orthorhombic TiTa<sub>3</sub>S<sub>6</sub> [Pmma] by ML-r2SCAN+rVV10 => plasma frequency 1.40 eV
rhombohedral Ba<sub>4</sub>Rh<sub>3</sub>NbO<sub>12</sub> [R-3m] by ML-DFT (r2SCAN) => plasma frequency 0.69 eV
tetragonal YPd<sub>2</sub>Al<sub>9</sub> [I4<sub>1</sub>/amd] by ML-DFT (r2SCAN) => plasma energy in r2SCAN 3.47 eV
orthorhombic MgZn<sub>2</sub>As [Cmcm] by ML-DFT (r2SCAN) => plasma frequency 4.27 eV